1. junction between indium arsenide and Zn0.375Mg0.625Se on In0.875Al0.125As(001): ML-HSE06+SOC (remark: this method failed a lab check) band offset VBM(first layer) − VBM(second layer) 1.28 eV